Machine-learning estimates for real and hypothetical materials (not first-principles results).

trigonal Ba8Al3Ga3Sn2 [P321, no. 150] / ML-DFT (r2SCAN) / unscreened plasma frequency: 1.13 eV
amorphous (Na2O)0.49(Ga2O3)0.4(In2O3)0.11 / ML-DFT (r2SCAN) (remark: a learned potential made the glass) / total dielectric constant (electronic + ionic): 10.0
trigonal CaTa4O11 [P31m, no. 157] / ML-hybrid DFT (HSE06) / ion-clamped dielectric constant: 4.40
tetragonal Ga2GeTe [I-42d, no. 122], neutral missing Te atom, at the Te-rich extreme / ML-r²SCAN+rVV10 / E_f: 3.40 eV
interface between aluminum (111) and germanium dioxide (110) (rutile structure) / ML-r²SCAN+rVV10 with HSE06 band edges / Schottky barrier Φ_n: 0.43 eV
ErAsO4 [I41/amd], Ca on Er's site / ML-hybrid DFT (HSE06) (remark: further charges may be stable; 4f levels left out) / (+/0) donor level above the valence band: 0.06 eV
tetragonal CoRuAlP [P4mm, no. 99] / ML-DFT (r2SCAN) / elastic shear modulus: 104 GPa
monolayer molybdenum diselenide/zirconium ditelluride interface / ML-r²SCAN+rVV10 / unrelaxed interfacial cleavage energy: 0.27 J/m^2
magnesium selenide/aluminum antimonide grown on GaSb(001) / ML-HSE06 + SOC (remark: this method failed a lab check) / valence band offset (MgSe relative to AlSb): -2.11 eV
Pm-3m SrZrO3(110) on C2/c ZrMo2O8(001) / ML-r²SCAN+rVV10 with HSE06 band edges / valence band offset (SrZrO3 relative to ZrMo2O8): 0.85 eV
Y5S7 [I4/m] / ML-DFT (r2SCAN) / elastic shear modulus: 41.9 GPa
amorphous Sb68Sn15Zn9Ga8 oxide / ML-r²SCAN+rVV10 (remark: a learned potential made the glass) / Young's modulus: 95 GPa
monoclinic magnesium tungstate [P2/c, no. 13], Al replacing Mg / ML-hybrid DFT (HSE06) (remark: further charges may be stable) / (+/0) donor level above the valence band: 4.14 eV
tetragonal Ni9PdCu2 [I4/mmm, no. 139] / ML-DFT (r2SCAN) / E_f: 0.05 eV per atom
orthorhombic Ba7Si3N2 [Cmmm, no. 65] / ML-DFT (r2SCAN) / unscreened plasma frequency: 1.30 eV
cubic MoOI [F-43m, no. 216] / ML-DFT (r2SCAN) / predicted band-gap energy: 1.04 eV
AlxGa1−xN (x = 0.75)/InxGa1−xN (x = 0.125) grown on In0.375Ga0.625N(0001) / ML-HSE06 + SOC (remark: this method failed a lab check) / valence band offset (Al0.75Ga0.25N relative to In0.125Ga0.875N): -0.30 eV
a-SiO2/a-HfO2 (Be oxide layer, 10.9×10¹⁴ cations cm⁻²) / ML-DFT (r2SCAN) (remark: a learned potential made the glass; this method failed a lab check; the HfO2 is largely crystalline) / V_th shift: 0.054 V
cubic Pd3Se2 [Im-3m, no. 229], Pd_Se–Se_Pd double antisite, charge: 0 / ML-DFT (r2SCAN) / antisite pair formation energy (nearby sites): 2.36 eV
monolayer gallium(II) sulfide/cobalt disilicide (111) interface / ML-r²SCAN+rVV10 with HSE06 band edges (remark: this method failed a lab check) / Schottky barrier Φ_n: 1.58 eV
orthorhombic cesium selenocyanate [Pnma, no. 62], interstitial H / ML-r²SCAN+rVV10 with HSE06 band edges (remark: further charges may be stable) / (0/-) acceptor level above the valence band: 2.30 eV
hexagonal Sr3AlN3 [P6_3/m, no. 176] / ML-DFT (r2SCAN) / bulk modulus K: 67 GPa
triclinic CaGe(PSe4)2 [P-1, no. 2] / ML-DFT (r2SCAN) / bulk modulus K: 13.4 GPa
hexagonal NbTiP [P-62m, no. 189] / ML-DFT (r2SCAN) / bulk modulus K: 194 GPa